A fitted model's guesses for real and hypothetical materials (not first-principles results):

When the zinc scandium molybdenum sulfide ZnScMoS4 in No. 74 is calculated with ML-DFT-r2SCAN, the effective hole mass is 1.5 mₑ. When BaGeTe3 in C2/m is calculated with ML-r²SCAN+rVV10, the effective hole mass is 0.5 mₑ.